Estimates for ideal, clean interfaces

cubic TbHg(111)/hexagonal NbSi2(10-11) interface by estimated r²SCAN+rVV10 => work of separation per unit area 2.93 J/m²